monoclinic HfVGe [Cm, #8], interchange of one V atom and one Hf atom, charge: 0 by ML-r²SCAN → E_f (close antisite pair) 1.54 eV
monoclinic Mg30Ni6Pd5Pt4 [C2/m, #12], interchange of one Ni atom and one Pd atom, charge: 0 by ML-r²SCAN → E_f (close antisite pair) -0.01 eV
hexagonal Th2In2As3Au4 [P-62m, #189], interchange of one As atom and one Au atom, charge: 0 by ML-r²SCAN → E_f (close antisite pair) 1.02 eV
triclinic CePmNd5Tm3S10 [P1, #1], interchange of one Pm atom and one Tm atom, charge: 0 by ML-r2SCAN+rVV10 → E_f (close antisite pair) -0.10 eV
tetragonal Ba3Er5O15 [P4/mbm, #127], interchange of one Ba atom and one Er atom, charge: 0 by ML-r²SCAN → E_f (close antisite pair) 2.17 eV
orthorhombic CaPtPd [Pnma, #62], interchange of one Ca atom and one Pd atom, charge: 0 by ML-r²SCAN → E_f (close antisite pair) 1.99 eV
hexagonal Mn3Ga [P6_3/mmc, #194], interchange of one Ga atom and one Mn atom, charge: 0 by ML-r²SCAN → E_f (close antisite pair) 0.60 eV
trigonal LaGaTeO6 [P312, #149], interchange of one Ga atom and one Te atom, charge: 0 by ML-r²SCAN → E_f (close antisite pair) 1.97 eV